# Learned estimates of DFT results for possibly hypothetical materials

Calculations on Ba3Co2TlBi6 in Cmmm, No. 65 with ML-r2SCAN+rVV10 yield an absolute value of the spin polarization at EF of 0.5 %. Calculations on V5Sc51In8 in P63/mmc, No. 194 with ML-DFT-r2SCAN yield an absolute value of the spin polarization at EF of 2.9 %.